formula  space group  case  method  valence band maximum below the vacuum level [eV]
trigonal La2O3  P-3m1, #164  (10-12) facet  ML-DFT (r2SCAN)  4.8
tetragonal ZnAu2SnO4  I-42d, #122  (110) facet  ML-DFT (r2SCAN)  5.9
monoclinic Sr2(SO3)2(SO4)  C2/c, #15  (010) facet  ML-DFT (r2SCAN)  7.1
trigonal HfCr2O8  P-3m1, #164  (0001) facet  ML-DFT (r2SCAN)  9.0
triclinic TiGe2O6  P-1, #2  (011) facet  ML-DFT (r2SCAN)  8.6
La2SO6  I-42m  (110) surface  ML-DFT (r2SCAN)  6.4
monoclinic Cu2MnGeSe4  C2, #5  (010) facet  ML-DFT (r2SCAN)  5.3
orthorhombic InSi4Ge4P  Pmn2_1, #31  (110) facet  ML-DFT (r2SCAN)  5.0
monoclinic KCuTiSe2S  P2_1/m, #11  (10-1) facet  ML-DFT (r2SCAN)  3.4
Cu3Pb2SbO6  R-3c  (11-20) surface  ML-DFT (r2SCAN)  4.7
tetragonal LiCaAlCrO6  P4_2/mmc, #131  (212) facet  ML-DFT (r2SCAN)  6.5
tetragonal ordered MgTe0.75S0.25  P-4m2, #115  (110) facet  ML-DFT (r2SCAN)  6.1